Rough figures, taken from calculations and perturbed at random.

The approximate r2SCAN value of the E$_{b}$ ((Ge$_\text{La}$–Zr$_\text{La}$) (q = 0) formed from Ge$_\text{La}$ (q = -1) + Zr$_\text{La}$ (q = +1), positive = bound) for the germanium–zirconium complex (Ge$_\text{La}$–Zr$_\text{La}$) in hexagonal lanthanum sesquioxide (P$\bar{3}$m1) (remark: Ge_La–Zr_La(0) has rearranged away from the named sites; the host may rearrange around Ge_La–Zr_La(0)) is about 0.57 eV.
Within approximate PBE0, the E$_{b}$ ((Ta$_\text{Hf}$–Va$_\text{Hf}$) (q = 0) formed from Ta$_\text{Hf}$ (q = +1) + Va$_\text{Hf}$ (q = -1), positive = bound) for Ta on Hf's site next to a vacancy of Hf in HfZrO4 (Pc, an ordered alloy) (remark: the host may rearrange around Ta_Hf–v_Hf(0); the host may rearrange around v_Hf(-1); v_Hf can rearrange into a lower defect) comes to 0.8 eV.
Entry for P on Si's site next to interstitial C in 4H-SiC (P63mc): approximate r2SCAN E$_{b}$ ((P$_\text{Si}$–C$_\text{i}$) (q = 0) formed from P$_\text{Si}$ (q = +1) + C$_\text{i}$ (q = -1), positive = bound) = about 1.56 eV.
For the E$_{b}$ (Fermi level in the middle of the gap, positive = bound) for the sulfur–hydrogen complex (S$_\text{P}$–H$_\text{i}$) in zinc blende indium monophosphide, the approximate HSE06 value is about -0.34 eV.
When the aluminum–fluorine complex (Al$_\text{Sc}$–F$_\text{O}$) in C-type scandium sesquioxide is treated with approximate PBE0, the E$_{b}$ ((Al$_\text{Sc}$–F$_\text{O}$) (q = +1) formed from Al$_\text{Sc}$ (q = 0) + F$_\text{O}$ (q = +1), positive = bound) is 0.05 eV.
Estimated E$_{b}$ ((Be$_\text{Al}$–Va$_\text{Al}$) (q = -3) formed from Be$_\text{Al}$ (q = -1) + Va$_\text{Al}$ (q = -2), positive = bound) for the beryllium–vacancy complex (Be$_\text{Al}$–Va$_\text{Al}$) in cubic aluminium arsenide (remark: Be_Al–v_Al can rearrange into a lower defect; v_Al can rearrange into a lower defect) (approximate HSE06): about -0.48 eV.
For the sulfur–vacancy complex (S$_\text{O}$–Va$_\text{O}$) in monoclinic gallium sesquioxide, the approximate r2SCAN E$_{b}$ ((S$_\text{O}$–Va$_\text{O}$) (q = 0) formed from S$_\text{O}$ (q = 0) + Va$_\text{O}$ (q = 0), positive = bound) is -0.31 eV.
If you need the E$_{b}$ ((Sc$_\text{Hf}$–Y$_\text{Hf}$) (q = -2) formed from Sc$_\text{Hf}$ (q = -1) + Y$_\text{Hf}$ (q = -1), positive = bound) for the scandium–yttrium complex (Sc$_\text{Hf}$–Y$_\text{Hf}$) in o-hafnium(IV) oxide (Pca2$_{1}$), approximate r2SCAN gives about -0.5 eV.
According to approximate HSE06, the E$_{b}$ (Fermi level at the valence band maximum, positive = bound) for the yttrium–yttrium complex (Y$_\text{Zr}$–Y$_\text{Zr}$) in zircon (ZrSiO$_{4}$) equals about 0.44 eV.
Approximate HSE06 | the chlorine–hydrogen complex (Cl$_\text{O}$–H$_\text{i}$) in monoclinic zirconium(IV) oxide (P2$_{1}$/c) (remark: the host may rearrange around Cl_O(+3)) | E$_{b}$ (Fermi level at the host's own trapped hole's level, positive = bound) | 0.00 eV
Based on approximate PBE0, the E$_{b}$ ((O$_\text{F}$–Y$_\text{Ca}$) (q = -2) formed from O$_\text{F}$ (q = -1) + Y$_\text{Ca}$ (q = -1), positive = bound) for O on F's site next to Y on Ca's site in CaF2 (Fm-3m) (remark: the host may rearrange around O_F–Y_Ca(-2); the host may rearrange around Y_Ca(-1)) is estimated at 0.01 eV.
Note on C on S's site next to P on S's site in 2H-MoS2 (P63/mmc): E$_{b}$ ((C$_\text{S}$–P$_\text{S}$) (q = -1) formed from C$_\text{S}$ (q = 0) + P$_\text{S}$ (q = -1), positive = bound) with approximate HSE06 is about 0.9 eV.
Question: For the vacancy–hydrogen complex (Va$_\text{O}$–H$_\text{i}$) in periclase (magnesium monoxide), what is the E$_{b}$ ((Va$_\text{O}$–H$_\text{i}$) (q = +3) formed from Va$_\text{O}$ (q = +2) + H$_\text{i}$ (q = +1), positive = bound) in approximate PBE0? Answer: -0.4 eV.
If approximate HSE06 is used for Ti on Si's site next to a vacancy of Si in 4H-SiC (P63mc) (remark: Ti_Si–v_Si(-4) may not be converged; Ti_Si–v_Si can rearrange into a lower defect; v_Si(-4) may not be converged; v_Si can rearrange into a lower defect), the resulting E$_{b}$ (Fermi level at the conduction band minimum, positive = bound) is about 0.36 eV.
Property: E$_{b}$ ((Va$_\text{Sc}$–H$_\text{i}$) (q = +2) formed from Va$_\text{Sc}$ (q = +1) + H$_\text{i}$ (q = +1), positive = bound); system: the vacancy–hydrogen complex (Va$_\text{Sc}$–H$_\text{i}$) in cubic scandium sesquioxide (Ia$\bar{3}$) (remark: the host may rearrange around v_Sc–H_i(+2); the host may rearrange around v_Sc(+1)); approximate r2SCAN value: about 1.04 eV.
We consider the oxygen–vacancy complex (O$_\text{N}$–Va$_\text{N}$) in wurtzite gallium mononitride (P6$_{3}$mc), for which the approximate HSE06 E$_{b}$ (Fermi level in the middle of the gap, positive = bound) is about -0.69 eV.
Next is the carbon–chlorine complex (C$_\text{S}$–Cl$_\text{S}$) in molybdenite (moly disulfide) (P6$_{3}$/mmc), where approximate HSE06 puts the E$_{b}$ ((C$_\text{S}$–Cl$_\text{S}$) (q = 0) formed from C$_\text{S}$ (q = -1) + Cl$_\text{S}$ (q = +1), positive = bound) at about 0.1 eV.
